# Estimates from a network trained on simulations for possibly hypothetical materials (not simulated directly)

Task: estimate the ML-r2SCAN with HSE06 band edges result for ScNi5 on ZnO(0001) (remark: this method failed a lab check).
Answer: electron barrier -0.65 eV

Task: estimate the ML-r2SCAN with HSE06 band edges result for Co2Si on Si(001), with segregated Pt (remark: this method failed a lab check).
Answer: electron barrier 0.71 eV